- LuGe2BiSe5 (space group C222, no. 21): ML-HSE06 predicted bandgap 1.00 eV
- Pu2ZnGa3 (space group P6/mmm): ML-HSE06 predicted bandgap 0.00 eV
- ordered ZnTe0.2Se0.8 (space group I-4m2, no. 119): ML-G0W0 with spin-orbit coupling predicted bandgap 2.21 eV
- V6Cu3TePtO19 (space group C2/c, no. 15): ML-HSE06 predicted bandgap 2.35 eV
- NaTlTa2Te2O12 (space group Imm2, no. 44): ML-HSE06 predicted bandgap 3.92 eV
- LiHgSbO4 (space group Pnma, no. 62): ML-HSE06 predicted bandgap 2.29 eV
- MgBeZn2Hg4Te8 (space group C2, no. 5): ML-DD-RSH-CAM with spin-orbit coupling predicted bandgap 1.35 eV
- La4O5Te (space group P41, no. 76): ML-HSE06 predicted bandgap 2.89 eV